Source of all values: a machine-learned model estimating the named method's output, not calculations or measurements. Some random noise has been added.

Density functional theory with surrogate r2SCAN puts the best-site segregation energy for the Pt2Ga3/Si(111) heterointerface hosting a single titanium interstitial (remark: an idealized interface) at -1.8 eV.
For the minimum segregation energy (interface minus semiconductor interior, at the most favourable site) for the F_i defect sitting between the Al0.6Ti0.4O1.7 film and the Si(001) surface (remark: an idealized interface; a learned potential made the glass), the surrogate r2SCAN value is -2.6 eV.
At the surrogate r2SCAN level, the interfacial segregation energy (energy at the preferred interface site, taking the semiconductor interior as zero) for the Sc (hcp)/Ge(110) heterointerface hosting sulfur at an interstitial site (remark: an idealized interface) is -3.4 eV.
Here the bulk-to-interface transfer energy (dopant energy at the best interface site minus that in the semiconductor) for SiO2 on SiGe3(001) with one boron atom in place of a host Si atom at the interface (remark: an idealized interface; a learned potential made the glass) is given by surrogate r2SCAN as 0.25 eV.
What does surrogate r2SCAN give for the segregation energy (final minus initial energy as the dopant leaves the semiconductor interior for the best interface site) of an interface between Rh and Si(001) containing the carbon-on-Si substitution (remark: an idealized interface)? about -0.4 eV.
For reference, the surrogate r2SCAN bulk-to-interface transfer energy (dopant energy at the best interface site minus that in the semiconductor) for one chromium atom in an interstitial position where Sc2Pt meets Si(001) (remark: an idealized interface) is about -2.09 eV.
Evaluating the dopant segregation energy (best interface site relative to the semiconductor interior, negative if the interface is preferred) for an interstitial silver atom sitting between the Lu3Si5 film and the Ge(110) surface (remark: an idealized interface) with surrogate r2SCAN gives -2.25 eV.
Question: For one bismuth atom in place of a host Ge atom placed at the TiZrO4-on-Ge(001) interface (remark: an idealized interface; a learned potential made the glass), what is the best-site segregation energy (interface minus semiconductor interior) in surrogate r2SCAN? Answer: -0.60 eV.
